Calculated results with some random noise added

compound & case & theory & remark & result \\
\hline
β-Si$_{3}$N$_{4}$ & Ti$_\text{Si}$–P$_\text{Si}$ complex & approximate hybrid DFT (HSE06) & - & binding energy (positive if they attract) (between neutral defects) 2.09 eV \\
ZnTe & Ni interstitial migration, net charge 0 & approximate DFT (r2SCAN) & - & migration barrier (in all three dimensions) 0.66 eV \\
ferroelectric orthorhombic HfO$_{2}$ & v$_\text{O}$–Al$_\text{Hf}$ complex & approximate hybrid DFT (HSE06) & - & binding energy (positive if they attract) (Fermi level at mid-gap) 1.64 eV \\
4H-SiC & N$_\text{i}$–Ti$_\text{Si}$ complex & approximate hybrid DFT (HSE06) & Ti_Si–N_i can rearrange into a lower defect; N_i can rearrange into a lower defect & binding energy (positive if they attract) (between neutral defects) 1.01 eV \\